ML estimates for known or invented materials (not simulated directly)

Compound	Space group	Theory	Result
La2YSn	P4/mmm	ML-r2SCAN meta-GGA	estimated energy gap 0.00 eV
LaGdV2O2N4	Pmc21	ML-HSE06 hybrid DFT	ΔE_f -1.86 eV per atom